Values estimated by a neural network for known or invented materials (not first-principles results):

Cs2 Ge1 Hg1 S2 Te2 (P-42_1m) by ML-HSEsol → net magnetization 0.000 μB per atom
Cd(0001) on V-ended V2AlC(0001) (211 MAX structure) by ML-r²SCAN+rVV10 (remark: this method failed a lab check) → work of adhesion (limited to the metal's work of cohesion) 0.93 J m-2
H6 Mg1 Na2 Ni1 Pb1 Te3 (P2_1) by ML-r2SCAN → elastic modulus 22.4 GPa
Ca4 Ga4 Pt6 Sr2 Y5 (P4/mmm) by ML-r2SCAN → theoretical density 7.21 g/cc
cubic LuNiSb(110)/trigonal CaMg2As2(10-11) interface by ML-r²SCAN+rVV10 with HSE06 band edges → barrier height for electrons going from CaMg2As2 to LuNiSb -0.46 eV
Ge1 K2 Mg1 Te4 (I-42m) by ML-r²SCAN + spin-orbit coupling → r2SCAN+SOC band gap 0.81 eV
Ni3 Se1 (Cmcm) by ML-r2SCAN → crystal binding energy relative to isolated atoms 4.16 eV per atom
As2 Se5 Sr4 Te5 Tl2 (Cmc2_1) by ML-r²SCAN+rVV10 shifted to the HSE06 gap → refractive index n (λ → ∞) 3.14
Ge3 La2 Rh1 (Fmmm) by ML-r2SCAN → elastic modulus c33 174 GPa
Fe83P14Hf3 glass by ML-r2SCAN (remark: a learned potential made the glass) → mean coordination number ⟨r⟩ 12.4
B2 La1 S6 Sr1 (R-3) by ML-r2SCAN → (ρλ)_max (worst transport axis) 95 ×10⁻¹⁶ Ω m²
As1 Fe1 S3 (P-1) by ML-r²SCAN+rVV10 → maximum sphere-projected spin moment 3.17 Bohr magnetons